Approximate values: calculated results with some random noise added.

Note on the Si–O complex (Si$_{La}$–O$_{i}$) in hexagonal La$_2$O$_3$: transition level (+1/-1) above E$_v$ with approximate HSE06 hybrid DFT is 1.8 eV.
If you need the transition level (+4/+3) above E$_v$ for Mg on Al's site next to N on O's site in rhombohedral LaAlO3 (R-3c), approximate PBE0 gives about 0.7 eV.
Question: For the Al–Si complex (Al$_{B}$–Si$_{B}$) in h-BN, what is the acceptor level (0/-1) above E$_v$ in approximate PBE0? Answer: 4.2 eV.
Question: For the As–Be complex (As$_{B}$–Be$_{B}$) in cubic BAs, what is the acceptor level (0/-1) above E$_v$ in approximate r2SCAN meta-GGA? Answer: 1.15 eV.
For the Ge–O complex (Ge$_{Zr}$–O$_{i}$) in m-ZrO$_2$, approximate r2SCAN meta-GGA gives the transition level (-2/-4) above E$_v$ as 3.49 eV.
The approximate PBE0 functional places the donor level (+1/0) above E$_v$ for the F–Y complex (F$_{O}$–Y$_{Ge}$) in alpha-quartz GeO$_2$ (P3$_1$21) at about 2.33 eV.
Within approximate PBE0, the double donor level (+2/+1) above E$_v$ for the Ca–Zn complex (Ca$_{Al}$–Zn$_{Al}$) in alpha-Al$_2$O$_3$ (remark: the host may rearrange around Ca_Al–Zn_Al(+2); the host may rearrange around Ca_Al–Zn_Al(+1)) comes to 0.69 eV.
Property: transition level (+2/0) above E$_v$; system: the Nb–N complex (Nb$_{Hf}$–N$_{i}$) in monoclinic HfO$_2$ (remark: Nb_Hf–N_i can rearrange into a lower defect); approximate HSE06 hybrid DFT value: 2.3 eV.
Within approximate HSE06 hybrid DFT, the double acceptor level (-1/-2) above E$_v$ for S vacancy in 2H-MoS2 (P63/mmc) comes to about 1.51 eV.
